Neural-network predictions for real and hypothetical materials (not first-principles results).

ML-r2SCAN+rVV10 gives TaSb2 (001) on Ge (110) (remark: this method failed a lab check) an interface separation energy of 2.38 J/m².
ML-r2SCAN+rVV10 gives Ni2Si (001) on TaSi2 (0001) (remark: this method failed a lab check) an interface separation energy of 4.29 J/m².
ML-r2SCAN+rVV10 predicts that Hf3AlN (001) on Li3P (0001) (remark: this method failed a lab check) has an interface separation energy of 1.28 J/m².
ML-r2SCAN+rVV10 gives La2BiO2 (101) on AgYO2 (0001) [R-3m] (remark: this method failed a lab check) an interface separation energy of 1.92 J/m².
ML-r2SCAN+rVV10 predicts that PdGa (100) on LaVO4 (011) (remark: this method failed a lab check) has an interface separation energy of 0.63 J/m².
ML-r2SCAN+rVV10 gives P4/mmm TiAlN2(001) [rock salt (100)] on Pnma BaCl2(001) (remark: this method failed a lab check) an interface separation energy of 0.53 J/m².
ML-r2SCAN+rVV10 gives Fe (110) on cubic CdSe (110) (remark: this method failed a lab check) an interface separation energy of 1.81 J/m².
ML-r2SCAN+rVV10 predicts that Sr2Ta2O7 (010) on La2Zr2O7 (110) (remark: this method failed a lab check) has an interface separation energy of 0.93 J/m².
ML-r2SCAN+rVV10 gives Fm-3m YSb(100) on F-43m ScPdAs(100) (remark: this method failed a lab check) an interface separation energy of 1.45 J/m².
ML-r2SCAN+rVV10 predicts that Pm-3m BaZrO3(100) on R-3m Ba2PCl(0001) (remark: this method failed a lab check) has an interface separation energy of 0.49 J/m².
ML-r2SCAN+rVV10 gives BiOCl (001) on Ir2P (100) (remark: this method failed a lab check) an interface separation energy of 1.10 J/m².
ML-r2SCAN+rVV10 predicts that PbI2 (0001) [4H polytype] on SrO (100), lattice match 2 (remark: this method failed a lab check) has an interface separation energy of 0.25 J/m².
ML-r2SCAN+rVV10 gives GdNbO4 (110) on AgGaTe2 (101) (remark: this method failed a lab check) an interface separation energy of 0.67 J/m².
ML-r2SCAN+rVV10 predicts that Al (111) on PrMg (111), lattice match 3 (remark: this method failed a lab check) has an interface separation energy of 2.09 J/m².
ML-r2SCAN+rVV10 predicts that Pm-3m YZn(110) on P63/mmc Ru(0001) (remark: this method failed a lab check) has an interface separation energy of 3.81 J/m².
ML-r2SCAN+rVV10 predicts that LaAsTe (001) on TlSbTe2 (0001) (remark: this method failed a lab check) has an interface separation energy of 0.58 J/m².
ML-r2SCAN+rVV10 predicts that Ti3AlC2 (0001) on Co2MnSn (111) (remark: this method failed a lab check) has an interface separation energy of 4.61 J/m².
ML-r2SCAN+rVV10 gives Bi2GeTe4 (0001) on La2O2Se (01-11) (remark: this method failed a lab check) an interface separation energy of 0.33 J/m².
ML-r2SCAN+rVV10 gives Ti2GaN (10-10) on Y2SiO5 (10-1) (remark: this method failed a lab check) an interface separation energy of 1.01 J/m².
ML-r2SCAN+rVV10 gives YZn (111) on ZrIr3 (111) (remark: this method failed a lab check) an interface separation energy of 3.78 J/m².
ML-r2SCAN+rVV10 predicts that P-3m1 Mg3Nb6O11(01-12) on P63mc MgTe(10-10) (remark: this method failed a lab check) has an interface separation energy of 1.12 J/m².
ML-r2SCAN+rVV10 predicts that Li2O (111) on 4H SiC (11-20) (remark: this method failed a lab check) has an interface separation energy of 1.58 J/m².
ML-r2SCAN+rVV10 gives I4/mmm Hf3Te2(001) on P-3m1 PtTe2(0001) (remark: this method failed a lab check) an interface separation energy of 0.40 J/m².
ML-r2SCAN+rVV10 gives Sr3Sn2O7 (100) on RhSi (100), lattice match 2 (remark: this method failed a lab check) an interface separation energy of 1.27 J/m².
ML-r2SCAN+rVV10 predicts that TiN (100) on AlF3 (0001) (remark: this method failed a lab check) has an interface separation energy of 0.88 J/m².
ML-r2SCAN+rVV10 predicts that hexagonal NbN (10-10) on SrH2 (001), lattice match 3 (remark: this method failed a lab check) has an interface separation energy of 0.92 J/m².
ML-r2SCAN+rVV10 predicts that Im-3m Fe(110) on P6322 CaTa4O11(10-12) (remark: this method failed a lab check) has an interface separation energy of 1.68 J/m².
ML-r2SCAN+rVV10 predicts that Hf3AlN (001) on SnSe2 (0001) (remark: this method failed a lab check) has an interface separation energy of 2.97 J/m².
ML-r2SCAN+rVV10 predicts that Ti3Al (0001) on YGa2 (10-11) (remark: this method failed a lab check) has an interface separation energy of 3.01 J/m².
ML-r2SCAN+rVV10 gives Ni3Si (111) on SiO2 (001) [I-42d] (remark: this method failed a lab check) an interface separation energy of 1.90 J/m².
ML-r2SCAN+rVV10 gives Cr2AlC (0001) on RuAl (110) (remark: this method failed a lab check) an interface separation energy of 5.48 J/m².
ML-r2SCAN+rVV10 gives WSi2 (001) on GaS (0001) (remark: this method failed a lab check) an interface separation energy of 0.36 J/m².